Q: What does ML-r2SCAN give for a-SiO2/a-HfO2 (U oxide layer, 10.9×10¹⁴ cations cm⁻²) (remark: a learned potential made the glass; this method failed a lab check; the HfO2 is largely crystalline)?
A: The threshold shift is -0.257 V.

Q: What does ML-r2SCAN give for Al6BiCaGaIn6Y in No. 174?
A: The bulk modulus is 56 GPa.

Q: What does ML-RPBE give for the Au6Mg2Pd(301) surface in No. 136?
A: The adsorption energy of H by RPBE is 0.05 eV.

Task: estimate the ML-HSE06+SOC result for an AlxGa1−xAs (x = 0.3125)/In0.5Al0.5As0.375P0.625 heterostructure, strained to GaAs (001) (remark: this method failed a lab check).
Answer: electron barrier from the first layer into the second -0.03 eV